InSi3 on amorphous HfO2 | ML-r2SCAN (remark: a learned potential made the glass) | unrelaxed work of adhesion: 1.45 J/m^2
V2AlC (0001) (P63/mmc)/CaCd2Sb2 (0001) (P-3m1) interface | ML-r2SCAN+rVV10 (remark: this method failed a lab check) | work of separation W_sep: 2.42 J/m^2
monoclinic KTl2YCl6 (potassium thallium yttrium chloride) in P21/c | ML-r2SCAN+rVV10 | effective mass of a hole (m*_h): 3.7 m0
tetragonal Ga2PoS4 in I4/m, Si substitutional on Ga, Δμ at the growth limit of lowest defect ΔH_f | ML-r2SCAN with HSE06 band edges (remark: further charges may be stable) | formation energy with the Fermi level at midgap: 0.78 eV